Task: estimate the ML-r2SCAN meta-GGA result for the (21-34) surface of AlV3O6 [R-3].
Answer: ionization potential 4.03 eV

Q: What does ML-r²SCAN+rVV10 give for the (001) surface of NbTe2Cl2 [C2/m]?
A: The ionization potential is 5.18 eV.

Task: estimate the ML-r²SCAN+rVV10 result for the YTiF7 (001) surface [#59].
Answer: ionization potential 10.24 eV

Task: estimate the ML-r2SCAN meta-GGA result for the Sr2OF2 (01-11) surface [#164].
Answer: ionization potential 4.72 eV

Task: estimate the ML-r2SCAN meta-GGA result for the MoP2O6 (10-1) surface [#11].
Answer: ionization potential 5.55 eV

Q: What does ML-r2SCAN meta-GGA give for the (101) surface of Na2CdF6 [Pnnm]?
A: The ionization potential is 8.50 eV.

Task: estimate the ML-r2SCAN meta-GGA result for the (-111) surface of CsLi2Al3HgSe4S3 [P-1].
Answer: ionization potential 5.46 eV

Q: What does ML-r2SCAN meta-GGA give for the Ca2CeTcO6 (11-2) surface [#14]?
A: The ionization potential is 4.49 eV.